Surrogate-model predictions

Q: What does ML-HSE06 give for P on O's site next to Zn on Y's site in bixbyite Y2O3 (remark: shallow levels aren't counted)?
A: The +2/0 thermodynamic level (from VBM) is 2.91 eV.

Q: What does ML-predicted HSE06 give for the nearest-neighbour pair of the Mg-on-Hf substitution and a single Re atom replacing Hf in m-HfO2 (remark: shallow levels aren't counted)?
A: The +3/+1 level relative to the VBM is 0.62 eV.

Task: estimate the ML-estimated HSE06 result for an interstitial H atom immediately neighbouring Be occupying one Zr site in monoclinic ZrO2 (remark: shallow levels aren't counted).
Answer: +2/+1 thermodynamic level (from VBM) 0.44 eV

Q: What does ML-predicted HSE06 give for one N atom in place of a host P atom and substitutional Ag on the In site side by side in zinc-blende InP (remark: shallow levels aren't counted)?
A: The energy of the 0/-1 transition above the valence band top is 0.24 eV.

Task: estimate the ML-HSE06 result for the Cr_i-Na_i pair in silicon (remark: shallow levels aren't counted).
Answer: (+2/+1) level measured from the valence band maximum 0.66 eV

Task: estimate the ML-predicted DFT-HSE06 result for vanadium in an interstitial position complexed with H in an interstitial position in GaN (remark: shallow levels aren't counted).
Answer: transition level above valence band (+4/+3) 0.78 eV

Q: What does estimated HSE06 give for substitutional Re on the Al sublattice paired with interstitial C in theta-Al2O3 (C2/m) (remark: shallow levels aren't counted)?
A: The +4/+3 thermodynamic level (from VBM) is 0.64 eV.

Task: estimate the ML-estimated HSE06 result for a single K atom replacing Hf directly beside a vacant O site in Hf0.5Zr0.5O2 in hafnia's polar orthorhombic form, with Hf and Zr in alternate (001) planes (remark: shallow levels aren't counted).
Answer: -1/-2 level relative to the VBM 4.54 eV